A fitted model's guesses

crystal  space group  method  surface energy [J/m²]
GaAlV₄O₈(101) surface  I4̄m2, No. 119  ML-r²SCAN+rVV10  2.02